A fitted model's guesses for real and hypothetical materials (not simulated directly)

Calculations on the (100) surface of LiPbWF8 (space group I-4) (from the bulk band edges) with ML-r2SCAN+U yield an EA of 4.49 eV.